{"compound": "KNbO3/KSbO3 heterostructure, (001) orientation, at the in-plane lattice constant of LaInO3", "method": "an ML model of a dielectric-dependent hybrid with spin–orbit coupling", "remark": "this method failed a lab check", "conduction band offset ΔE_c (positive if lower in the first layer) [eV]": -1.74}
{"compound": "SrSnO3/KTa0.75Nb0.25O3 heterostructure, (001) orientation, at the in-plane lattice constant of LaScO3", "method": "an ML model of a dielectric-dependent hybrid with spin–orbit coupling", "remark": "this method failed a lab check", "conduction band offset ΔE_c (positive if lower in the first layer) [eV]": -0.35}
{"compound": "SrSnO3/NaTa0.5Sb0.5O3 on LaInO3(001)", "method": "an ML model of a dielectric-dependent hybrid with spin–orbit coupling", "remark": "this method failed a lab check", "conduction band offset ΔE_c (positive if lower in the first layer) [eV]": 0.51}
{"compound": "PbSnO3/Sr0.5Pb0.5TiO3 heterostructure, (001) orientation, at the in-plane lattice constant of SrTiO3", "method": "an ML model of a dielectric-dependent hybrid with spin–orbit coupling", "remark": "this method failed a lab check", "conduction band offset ΔE_c (positive if lower in the first layer) [eV]": -0.17}
{"compound": "PbSnO3/LaScO3 heterostructure, (001) orientation, at the in-plane lattice constant of Sr0.5Ca0.5ZrO3", "method": "an ML model of a dielectric-dependent hybrid with spin–orbit coupling", "remark": "this method failed a lab check", "conduction band offset ΔE_c (positive if lower in the first layer) [eV]": 2.61}
{"compound": "Sr0.5Pb0.5ZrO3/Ba0.5Ca0.5ZrO3 heterostructure, (001) orientation, at the in-plane lattice constant of PbZr0.5Sn0.5O3", "method": "an ML model of a dielectric-dependent hybrid with spin–orbit coupling", "remark": "this method failed a lab check", "conduction band offset ΔE_c (positive if lower in the first layer) [eV]": -0.08}
{"compound": "AgNbO3/Na0.5Ag0.5SbO3 heterostructure, (001) orientation, at the in-plane lattice constant of SrTiO3", "method": "an ML model of a dielectric-dependent hybrid with spin–orbit coupling", "remark": "this method failed a lab check", "conduction band offset ΔE_c (positive if lower in the first layer) [eV]": -0.93}
{"compound": "KTaO3/Ba0.5Ca0.5TiO3 heterostructure, (001) orientation, at the in-plane lattice constant of BiScO3", "method": "an ML model of a dielectric-dependent hybrid with spin–orbit coupling", "remark": "this method failed a lab check", "conduction band offset ΔE_c (positive if lower in the first layer) [eV]": -0.17}
{"compound": "Ba0.5Pb0.5TiO3/LaYO3 heterostructure, (001) orientation, at the in-plane lattice constant of BaSnO3", "method": "an ML model of a dielectric-dependent hybrid with spin–orbit coupling", "remark": "this method failed a lab check", "conduction band offset ΔE_c (positive if lower in the first layer) [eV]": 3.46}
{"compound": "LaScO3/YSc0.5Lu0.5O3 heterostructure, (001) orientation, at the in-plane lattice constant of La0.5Bi0.5LuO3", "method": "an ML model of a dielectric-dependent hybrid with spin–orbit coupling", "remark": "this method failed a lab check", "conduction band offset ΔE_c (positive if lower in the first layer) [eV]": 0.51}
{"compound": "CaZr0.25Hf0.75O3/Ba0.5Pb0.5SnO3 heterostructure, (001) orientation, at the in-plane lattice constant of GdScO3", "method": "an ML model of a dielectric-dependent hybrid with spin–orbit coupling", "remark": "this method failed a lab check", "conduction band offset ΔE_c (positive if lower in the first layer) [eV]": -2.87}
{"compound": "Ba0.5Ca0.5Zr0.25Sn0.75O3/BaZrO3 heterostructure, (001) orientation, at the in-plane lattice constant of SrZrO3", "method": "an ML model of a dielectric-dependent hybrid with spin–orbit coupling", "remark": "this method failed a lab check", "conduction band offset ΔE_c (positive if lower in the first layer) [eV]": 0.62}